Neural-network predictions for materials that may not exist (not first-principles results)

ML-r²SCAN+rVV10 run on Bi2Te3 [R-3m] finished: distance to the next conduction band = 0.34 eV
ML-r²SCAN run on YBiS2Te [P2_1/m] finished: distance to the next conduction band = 0.14 eV
ML-r²SCAN run on CaLaAlO4 [I4mm] finished: distance to the next conduction band = 1.76 eV
ML-r²SCAN+rVV10 run on C6H12O12·2H2O [P-1] finished: distance to the next conduction band = 0.09 eV
ML-r²SCAN+rVV10 run on Rb2IrH4 [P4_2/mnm] finished: distance to the next conduction band = 0.11 eV
ML-r²SCAN+rVV10 run on C7H8N2O2 [P-1] finished: distance to the next conduction band = 0.09 eV
ML-r²SCAN run on CsK2LiH4 [Cmcm] finished: distance to the next conduction band = 0.14 eV
ML-r²SCAN run on CuIn2O4 [P21/m] finished: distance to the next conduction band = 0.42 eV
ML-r²SCAN+rVV10 run on Li2Ba2SbP [P-6m2] finished: distance to the next conduction band = 0.42 eV
ML-r²SCAN+rVV10 run on C18H18N2O6 [P-1] finished: distance to the next conduction band = 0.13 eV
ML-r²SCAN+U run on NdCoSeO6 [P-31c] finished: distance to the next conduction band = 0.00 eV
ML-r²SCAN+rVV10 run on Li2CdS2 [Ibam] finished: distance to the next conduction band = 0.94 eV